# Estimates from a network trained on simulations for possibly hypothetical materials

orthorhombic CaZnHf2N4 (Cmcm) was studied in ML-r²SCAN shifted to the HSE06 gap, where its predicted blueshift of the absorption onset from the bandgap equals 0.563 eV.